Machine-learning estimates for possibly hypothetical materials (not simulated directly).

With ML-HSE06 hybrid DFT, we obtain for the magnesium molybdenum nitride Mg3MoN4 in #186 an estimated band gap E_g of 4.16 eV.